Estimated by a model fitted to DFT

Calculations on a body-centered cubic molybdenum(110)/tetragonal dysprosium oxytelluride (101) junction with ML-predicted r²SCAN+rVV10 (remark: this method failed a lab check: work of separation) yield an interface separation energy of 1.7 J/m². With ML-predicted r²SCAN+rVV10, we obtain for Zn(0001) on Mo2C(101) (ζ-Fe2N structure) (remark: this method has passed no lab check, and failed one on pairs that react) a work of interfacial separation per unit area of 2.7 J/m². With ML-predicted r²SCAN+rVV10, we obtain for an orthorhombic AlInN2(010) [wurtzite (10-10)]/triclinic HZO(101) [baddeleyite (-101)] junction an interface separation energy of 2.3 J/m². With ML-predicted r²SCAN+rVV10, we obtain for lead(001)/yttrium orthoaluminate (100) (orthorhombic perovskite structure) (remark: this method failed a lab check: a work of adhesion's change between two substrates) a work of interfacial separation per unit area of 0.6 J/m². With ML-predicted r²SCAN+rVV10, we obtain for a hexagonal holmium(10-10)/orthorhombic Pt2Ge3(201) junction an interface separation energy of 3.4 J/m². With ML-predicted r²SCAN+rVV10, we obtain for a β-Ta2N(10-10)/β-Co(110) junction an interface separation energy of 3.9 J/m². With ML-predicted r²SCAN+rVV10, we obtain for a hexagonal close-packed osmium(0001)/hexagonal SrAs(10-10) junction (remark: this method failed a lab check: work of separation) an interface separation energy of 2.4 J/m². Calculations on P-6m2 TaN(10-10) on Fm-3m SrTe(100) with ML-predicted r²SCAN+rVV10 (remark: this method failed a lab check: work of separation) yield an interface separation energy of 0.6 J/m². With ML-predicted r²SCAN+rVV10, we obtain for Pm-3m LuPd(111) on Pm-3m Pd3Sn(111) an interface separation energy of 2.9 J/m². Calculations on P213 RhSi(111) on Fm-3m Na2O(111) with ML-predicted r²SCAN+rVV10 (remark: this method failed a lab check: work of separation) yield an interface separation energy of 1.5 J/m². Calculations on a fcc copper(111)/trigonal Co2AlSi2(0001) junction with ML-predicted r²SCAN+rVV10 yield an interface separation energy of 3.1 J/m². Calculations on Fd-3m MgCu2(100) on I4/mcm Mo5Si3(100) with ML-predicted r²SCAN+rVV10 yield an interface separation energy of 3.4 J/m². Calculations on a NaCl-type PaAs(100)/trigonal dititanium oxide (01-11) junction with ML-predicted r²SCAN+rVV10 yield an interface separation energy of 2.3 J/m². With ML-predicted r²SCAN+rVV10, we obtain for a cubic YMg(100)/orthorhombic CaAg(010) junction an interface separation energy of 1.4 J/m². Calculations on an orthorhombic Cu3Sn(100)/hexagonal tungsten diselenide (0001) junction with ML-predicted r²SCAN+rVV10 (remark: this method failed a lab check: work of separation) yield an interface separation energy of 0.5 J/m². Calculations on a titanium disilicide (021) (Cmcm)/cubic niobium-germanium(110) junction with ML-predicted r²SCAN+rVV10 yield an interface separation energy of 4.1 J/m². With ML-predicted r²SCAN+rVV10, we obtain for Y(0001) on Al2SiO5(001) (andalusite structure) (remark: this method failed a lab check: a work of adhesion's change between two substrates) a work of interfacial separation per unit area of 2.2 J/m². Calculations on a tetragonal magnesium fluoride (100)/cubic Ca3SnO(100) junction with ML-predicted r²SCAN+rVV10 yield an interface separation energy of 0.7 J/m². With ML-predicted r²SCAN+rVV10, we obtain for a cubic ZrRu(100)/inverse perovskite Ti3InN(100) junction an interface separation energy of 4.4 J/m². Calculations on a hexagonal yttrium diboride (11-20)/cubic ZrMo2(100) junction with ML-predicted r²SCAN+rVV10 yield an interface separation energy of 3.8 J/m². With ML-predicted r²SCAN+rVV10, we obtain for a tetragonal titanium trialuminide (001)/monoclinic lanthanum tantalate (001) junction (remark: this method failed a lab check: work of separation) an interface separation energy of 1.4 J/m². With ML-predicted r²SCAN+rVV10, we obtain for an orthorhombic Fe3Al2Si4(001)/cubic trivanadium silicide (100) junction an interface separation energy of 4.5 J/m². Calculations on a hexagonal magnesium(0001)/tetragonal zirconium dihydride (101) junction with ML-predicted r²SCAN+rVV10 yield an interface separation energy of 1.6 J/m². Calculations on Pnma PtGe(101) on P63/mmc PdTe(0001) with ML-predicted r²SCAN+rVV10 yield an interface separation energy of 2.2 J/m².